Crystal  Symmetry  System  Theory  Result
LuRu  Pm-3m  (110) surface  ML-BEEF-vdW, on RPBE's structures  adsorption energy ΔE_ads of CO calculated with the BEEF-vdW functional -2.56 eV
Lu₃Ga₅O₁₂ garnet  -  (110)-oriented surface  an ML model of the study of adsorption in HSE06+D4 (starting from r2SCAN's structures)  energy change on fluorine adsorption using the HSE06 hybrid functional with Grimme's D4 dispersion -0.71 eV
YNi₂GeN  Cmcm  (010)-oriented surface  an ML model of the study of adsorption in HSE06 (starting from r2SCAN+rVV10's structures)  HSE06 adsorption energy of CO -1.67 eV
ScCuIn  P6₃mc  (101̄0)-oriented surface  ML-RPBE  sulfur adsorption energy calculated with the RPBE functional -2.98 eV
Ir2InGa2  P4/nmm  (102) surface  ML-DFT-r2SCAN  energy of oxygen adsorption with the regularized-restored SCAN (r²SCAN) functional 0.36 eV
BaCaRh4P4  Cmmm  (010) surface  ML-RPBE  hydrogen adsorption energy calculated with the RPBE functional -0.04 eV
LiScO2  I41/amd  (001) surface  an ML model of the study of adsorption in HSE06+D4 (starting from r2SCAN's structures)  NH₃ adsorption energy (HSE06+D4) -0.81 eV
SrScNi  Cmcm  (010)-oriented surface  ML-RPBE  RPBE Ead(CH₃) 0.43 eV
Zr₃Ta₂Ti₃O₂  C2/m  (311̄)-oriented surface  ML-RPBE  RPBE Ead(OH) -2.15 eV
Hf₄InC₂S  P6̄m2  (0001)-oriented surface  an ML model of the study of adsorption in HSE06 (starting from r2SCAN's structures)  E_ads(O) from HSE06 -3.19 eV
HfLaSn  Cmce  (100)-oriented surface  an ML model of the study of adsorption in HSE06 (starting from r2SCAN's structures)  E_ads(H) from HSE06 -0.45 eV
CoZn₂In  P2₁  (101)-oriented surface  ML-DFT-r2SCAN  energy of hydrogen adsorption with the regularized-restored SCAN (r²SCAN) functional -0.37 eV